Within ML-r2SCAN+rVV10 with HSE06 band edges, Al(111)/1L ZrS3 (remark: this method failed a lab check) is found to have an electron Schottky barrier of 0.1 eV. bismuth in copper at 650 K was studied in ML-r2SCAN, where its GB segregation free energy equals -1.0 eV. Within ML-DD-RSH-CAM, a Sm substitutional on Pt in rubidium hexachloroplatinate(IV) in Fm-3m (remark: further charges may be stable; 4f levels left out) is found to have a (0/-) CTL above the VBM of 1.7 eV. Within ML-r2SCAN+rVV10, CuNTi3 in R-3c is found to have an estimated VBM–CBM gap of 0.0 eV.